- triclinic C9H13NbO3 in P-1, triclinic: ML-r²SCAN+rVV10 shifted to the HSE06 gap RI (long-wavelength limit) 1.84
- hexagonal Ni1 Sb3 Zr5 in P63/mcm, hexagonal: ML-r²SCAN+rVV10 mean acoustic wave velocity 3.33 km s⁻¹
- tetragonal Mn4 Ni1 Zn5 in P4/mmm, tetragonal: ML-DFT-r2SCAN atomic volume 13.6 Å3/atom
- trigonal As2 Bi4 Se3 in P-3m1, trigonal: ML-r²SCANh net magnetization 0.000 μ_B/atom